Neural-network predictions for possibly hypothetical materials (not simulated directly).

When amorphous silicon boron zinc oxide (Si0.36B0.35Zn0.29O1.535) is calculated with ML-r2SCAN with HSE06's shift (remark: a learned potential made the glass; this method failed a lab check), the estimated Tauc optical gap is 5.01 eV. When Ba2CaCsHf3O12Ta in P1, No. 1 is calculated with ML-HSE, the estimated band gap is 4.62 eV. When Ta3Cr on amorphous Al2O3 with 4.5 O/nm² between them is calculated with ML-r²SCAN (remark: a learned potential made the glass), the work of separation W_sep without relaxation is 2.34 J/m². We ran ML-r2SCAN with hybrid band edges on Si with an a-Zr0.9La0.1O1.42N0.35 overlayer (remark: a learned potential made the glass; this method failed a lab check) and found that its conduction band discontinuity (Zr0.9La0.1O1.42N0.35 relative to Si) is 0.90 eV. We ran ML-r2SCAN with HSE06 band edges on Hf/c-BN(110) (remark: this method failed a lab check) and found that its Schottky barrier to the conduction band is 3.45 eV. When C6CsSc2Zr3 in P-3m1, No. 164 is calculated with ML-r²SCAN, the estimated band gap is 0.00 eV. We ran ML-r2SCAN+rVV10 with HSE06 band edges on NdCd(110) [Pm-3m] on Ba2TiO4(10-1) [P21/c] (remark: this method failed a lab check; 4f levels left out) and found that its Schottky barrier to the conduction band is 1.22 eV. When a-Se-Ge-Sn (37 at.% Ge and 17 at.% Sn, balance Se) is calculated with ML-r2SCAN+rVV10 (remark: a learned potential made the glass), the mass density is 5.16 g/cc. When a SnTe(110) [Fm-3m]/Tm2O2S(0001) [P-3m1] heterostructure, lattice match 2 is calculated with ML-r2SCAN+rVV10 with HSE06 band edges (remark: 4f levels left out), the valence band lineup (SnTe measured from Tm2O2S) is 2.08 eV. When AgCu6Ga18NbSc10 in R-3m, No. 166 is calculated with ML-r²SCAN, the ωp is 2.79 eV. When Ti3Cu4/InGaAs2(110) is calculated with ML-r²SCAN, the interfacial energy γ is -0.15 J/m². We ran ML-r²SCAN on AsO5PbSc in C2/c, No. 15 (at 300 kelvin) and found that its kL (no isotope scattering) is 1.93 W/m·K. We ran ML-r2SCAN+U and HSE06 on BeF6Mn2 in I41/acd, No. 142 and found that its static k value is 6.7. We ran ML-HSE06 with spin–orbit coupling on In0.75Ga0.25As/Al0.1875Ga0.8125As on GaAs(001) (remark: this method failed a lab check) and found that its conduction band lineup (Al0.1875Ga0.8125As measured from In0.75Ga0.25As) is 0.66 eV. We ran an ML model of the study of a defect (r2SCAN, against HSE06's band edges) on a Eu-on-Ga substitution (EuGa) in Ga2O3 in C2/m, No. 12 (remark: further charges may be stable) and found that its defect formation energy (DFE) with EF at the center of the band gap, under defect-favoring growth conditions is 1.58 eV. When Cu(110) [Fm-3m] on CdSnP2(110) [I-42d], lattice match 2 is calculated with ML-r2SCAN+rVV10 with HSE06 band edges (remark: this method failed a lab check), the Schottky barrier to the conduction band is 0.34 eV. We ran ML-r2SCAN+rVV10 on a (01-18)-oriented surface of AgI4Rb3 in R-3m, No. 166 and found that its ionization potential (IP) is 5.30 eV. We ran ML-r2SCAN+U on La2O6TbTi in Cmc21, No. 36 and found that its formation energy per atom is -3.66 eV atom⁻¹. We ran ML-r2SCAN+rVV10 with HSE06 band edges on an ErAuSn(110) [F-43m]/B2NP(100) [P-4m2] [zincblende (110)] heterostructure (remark: 4f levels left out) and found that its valence band lineup (ErAuSn measured from B2NP) is 1.17 eV. We ran ML-r²SCAN on Cr3Ge5Mg4Ni4Y18 in Amm2, No. 38 and found that its ωp is 1.43 eV. When a (100)-oriented surface of CoCr2Pt2 in P4/nmm, No. 129 is calculated with an ML model of the study of adsorption in HSE06 (starting from r2SCAN's structures), the HSE06 adsorption energy of H is -0.76 eV. When amorphous Hf64Zr22Si14 oxide is calculated with ML-r2SCAN+rVV10 (remark: a learned potential made the glass), the formation energy relative to the pure elements is -3.60 eV atom⁻¹. We ran ML-r2SCAN+rVV10 with HSE06 band edges on a HfO2(010) [Pbca]/As2Te3(001) [C2/m] heterostructure and found that its valence band lineup (HfO2 measured from As2Te3) is -3.36 eV. When Tb8Tm4Np6O3 in R-3m is calculated with ML-GGA-PBEsol, the formation energy per atom is -0.66 eV atom⁻¹.